Machine-learning estimates, not calculations

Task: estimate the estimated r2SCAN result for the 0 state of O-site Si with an adjacent O vacancy in tetragonal ZrO2.
Answer: migration barrier 2.35 eV

Task: estimate the surrogate r2SCAN result for Li_Si with a neighbouring V_Si carrying total charge +1 in 4H-SiC.
Answer: migration energy 4.21 eV

Q: What does ML-estimated r2SCAN give for interstitial Ta diffusion in YF3 [Pnma] (orthorhombic, charge +2)?
A: The hopping barrier for long-range diffusion is 1.64 eV.

Q: What does ML-predicted r2SCAN give for iron migration by the interstitial mechanism in TiO2 [I41/amd] (anatase, charge 0)?
A: The hopping barrier for long-range diffusion is 0.84 eV.